Calculated results with some random noise added

| formula | system | functional | result |
|---|---|---|---|
| 2H-AlN | Ti on Al's site next to Zr on Al's site | approximate HSE06 | -1/-2 thermodynamic level (from VBM) 6.14 eV |
| α-quartz SiO2 | single Hf atom replacing Si adjacent to a single Cu interstitial | approximate HSE06 | transition level above valence band (+2/+1) 1.31 eV |
| 4H-SiC | Ge_Si-V_C pair | approximate HSE06 | transition level above valence band (0/-1) 2.24 eV |
| α-Al2O3 | Fe_Al substitution | approximate HSE06 | -1/-2 thermodynamic level (from VBM) 7.38 eV |